Estimates for ideal, clean interfaces

* P4/mbm Hf3Ge2(110) on Im-3m Li(110): ML-predicted r2SCAN+rVV10 work of separation W_sep 2.12 J/m2
* D88 Ti₅Si₃(10-11) grown on thortveitite-type Lu₂Si₂O₇(010): ML-predicted r2SCAN+rVV10 (remark: this method failed a lab check: work of separation) work of separation W_sep 2.44 J/m2
* tetragonal PbF₄(001) grown on cubic Sc₂O₃(100): ML-predicted r2SCAN+rVV10 work of separation W_sep 1.62 J/m2
* fluorite-type DyH₂(110) grown on cubic HfRu(100): ML-predicted r2SCAN+rVV10 work of separation W_sep 2.94 J/m2
* hexagonal Ba₄Ta₂O₉(0001) grown on trigonal HfS₂(0001): ML-predicted r2SCAN+rVV10 work of separation W_sep 0.3 J/m2
* Pm-3m HoTl(111) on I4/mmm TiAl3(001): ML-predicted r2SCAN+rVV10 work of separation W_sep 2.33 J/m2
* cubic HfW₂(110) grown on hexagonal Y₅Ge₃(10-10): ML-predicted r2SCAN+rVV10 work of separation W_sep 3.59 J/m2
* cubic LaB₆(111) grown on columbite CaNb₂O₆(100): ML-predicted r2SCAN+rVV10 (remark: this method failed a lab check: work of separation) work of separation W_sep 0.91 J/m2
* Fm-3m YH2(111) on P-6m2 WN(0001): ML-predicted r2SCAN+rVV10 work of separation W_sep 4.4 J/m2
* orthorhombic Y₄C₅(010) grown on cubic Cu₃Au(110): ML-predicted r2SCAN+rVV10 work of separation W_sep 2.47 J/m2
* monoclinic Pt₃Si(10-1) grown on rhombohedral LaAlO₃(10-14): ML-predicted r2SCAN+rVV10 (remark: this method failed a lab check: work of separation) work of separation W_sep 1.93 J/m2
* cubic ScAl₃(110) grown on tetragonal Ti₅Se₄(100): ML-predicted r2SCAN+rVV10 work of separation W_sep 1.27 J/m2
* α2-Ti₃Al(0001) grown on trigonal BaMg₂Bi₂(0001): ML-predicted r2SCAN+rVV10 (remark: this method failed a lab check: work of separation) work of separation W_sep 1.74 J/m2
* CrB-type TaB(010) grown on CrB-type NiB(111): ML-predicted r2SCAN+rVV10 work of separation W_sep 5.1 J/m2
* bcc Cs(100) grown on hexagonal GaN(10-10): ML-predicted r2SCAN+rVV10 (remark: this method failed a lab check: work of separation) work of separation W_sep 0.83 J/m2
* orthorhombic ZrGe₂(001) grown on cubic TmMg(100): ML-predicted r2SCAN+rVV10 work of separation W_sep 2.69 J/m2
* face-centered cubic Ni(100) grown on orthorhombic IrSi(011): ML-predicted r2SCAN+rVV10 work of separation W_sep 3.71 J/m2
* B2 TiRe(100) grown on cubic BaSe(100): ML-predicted r2SCAN+rVV10 (remark: this method failed a lab check: work of separation) work of separation W_sep 1.46 J/m2
* I4/mmm WSi2(101) on I4/mmm Ba2HfS4(110): ML-predicted r2SCAN+rVV10 (remark: this method failed a lab check: work of separation) work of separation W_sep 1.1 J/m2
* Fd-3m LaPt2(110) on Fm-3m DyH2(111): ML-predicted r2SCAN+rVV10 work of separation W_sep 2.11 J/m2
* rhombohedral Bi₄Se₃(0001) grown on trigonal ZrSe₂(0001): ML-predicted r2SCAN+rVV10 (remark: this method failed a lab check: work of separation) work of separation W_sep 0.34 J/m2
* Pm-3m YPt3(111) on P-3m1 CaI2(0001): ML-predicted r2SCAN+rVV10 (remark: this method failed a lab check: work of separation) work of separation W_sep 0.45 J/m2
* tetragonal Sn(101) grown on D88 Ti₅Si₃(10-11): ML-predicted r2SCAN+rVV10 work of separation W_sep 2.57 J/m2
* trigonal Ni₂In₃(0001) grown on trigonal Ti₂O(0001): ML-predicted r2SCAN+rVV10 work of separation W_sep 3.19 J/m2